Machine-learning estimates, not calculations

When YSb(100)/Ca2AsI(10-14) is calculated with surrogate r2SCAN+rVV10 (remark: this method failed a lab check: work of separation), the ideal work of separation is 1.09 J/m2.